Output of a DFT surrogate for known or invented materials (not first-principles results)

Mo in No. 213, dilute Y impurity | ML-r2SCAN | enthalpy of dissolution of the solute from its elemental form: 1.8 eV
Ni2Cu3Al in No. 65, (110)-oriented surface | ML-r2SCAN | E_vac − EF: 4.5 eV